Estimates for ideal, clean interfaces

## NbGe2(0001) [P6222]/ZrB2(0001) [P6/mmm]
ML-estimated r²SCAN+rVV10 results
work of separation: 4.4 J/m²

## PdSb2(100) [Pa-3]/Na4OI2(001) [I4/mmm]
ML-estimated r²SCAN+rVV10 results
remark: this method failed a lab check: work of separation
work of separation: 0.3 J/m²